Estimates for ideal, clean interfaces

ML-estimated r²SCAN+rVV10 predicts that cubic Ti3InN(100) grown on trigonal BaMg2Sb2(0001) (remark: this method failed a lab check: work of separation) has a work of interfacial separation of 1.7 J m-2.
ML-estimated r²SCAN+rVV10 gives cubic RuAl(110) grown on cubic MgSc2S4(100) (remark: this method failed a lab check: work of separation) a work of interfacial separation of 1.6 J m-2.
ML-estimated r²SCAN+rVV10 predicts that Cu(111)/B-terminated TiB2(0001) (remark: this method has passed no lab check, and failed one on pairs that react) has a work of separation (WoS) of 4.1 J m-2.
ML-estimated r²SCAN+rVV10 gives cubic FeSi(100) grown on orthorhombic Te2SO7(010) a work of interfacial separation of 0.7 J m-2.
ML-estimated r²SCAN+rVV10 predicts that trigonal CaMg2Sb2(0001) grown on tetragonal PbTiO3(100) has a work of interfacial separation of 1.3 J m-2.
ML-estimated r²SCAN+rVV10 predicts that cubic CsAu(100) grown on cubic ZnAl2O4(100) has a work of interfacial separation of 1.7 J m-2.
ML-estimated r²SCAN+rVV10 predicts that tetragonal FePt(100) grown on hexagonal PtSn(10-11) has a work of interfacial separation of 3.1 J m-2.
ML-estimated r²SCAN+rVV10 gives cubic RuAl(111) grown on hexagonal PtSn(10-10) a work of interfacial separation of 3.2 J m-2.
ML-estimated r²SCAN+rVV10 gives hexagonal Ti2GaC(0001) grown on cubic ThGe(100) a work of interfacial separation of 3 J m-2.
ML-estimated r²SCAN+rVV10 predicts that I4/mcm Ta2B(001) on P6/mmm NbAu2(11-20) has a work of interfacial separation of 4.5 J m-2.
ML-estimated r²SCAN+rVV10 gives monoclinic NbTe2(20-1) grown on trigonal Zr5Te6(11-20) a work of interfacial separation of 0.9 J m-2.
ML-estimated r²SCAN+rVV10 predicts that tetragonal In(101) grown on cubic LaPt2(111) has a work of interfacial separation of 2.1 J m-2.
ML-estimated r²SCAN+rVV10 predicts that orthorhombic MoGe2(100) grown on cubic TiRu(110) has a work of interfacial separation of 3.7 J m-2.
ML-estimated r²SCAN+rVV10 predicts that Fm-3m Th(111) on Pnma Sr2Ge(100) (remark: this method failed a lab check: work of separation) has a work of interfacial separation of 1 J m-2.
ML-estimated r²SCAN+rVV10 predicts that Mg(0001) on Pd-ended PdCoO2(0001) (delafossite structure) (remark: this method has passed no lab check, and failed one on pairs that react) has a work of separation (WoS) of 3.8 J m-2.
ML-estimated r²SCAN+rVV10 predicts that orthorhombic TaB(010) grown on rhombohedral Mo3Te4(10-11) has a work of interfacial separation of 2.8 J m-2.